Estimated by a model fitted to DFT

| compound | theory | remark | work of separation [J/m^2] |
|---|---|---|---|
| hexagonal Ru2B3(10-10)/cubic InAs(110) | estimated r²SCAN+rVV10 | this method failed a lab check: work of separation | 1.62 |
| I23 Bi12SiO20(100) on Pnma Sr3SiO(010) | estimated r²SCAN+rVV10 | - | 1.63 |
| hexagonal Mg(0001)/tetragonal TbAsO4(100) | estimated r²SCAN+rVV10 | this method failed a lab check: work of separation | 0.8 |
| tetragonal FePt(101)/cubic LaH2(111) | estimated r²SCAN+rVV10 | - | 2.55 |
| cubic Al(100)/rhombohedral CaSnF6(11-20) | estimated r²SCAN+rVV10 | this method failed a lab check: work of separation | 1.61 |
| hexagonal Ru(0001)/cubic LaPd3(111) | estimated r²SCAN+rVV10 | - | 3.33 |
| Pm-3m Ni3Si(110) on Pm-3m CuAu3(111) | estimated r²SCAN+rVV10 | - | 3.37 |
| cubic Ir2P(110)/cubic V3Ge(110) | estimated r²SCAN+rVV10 | - | 5.4 |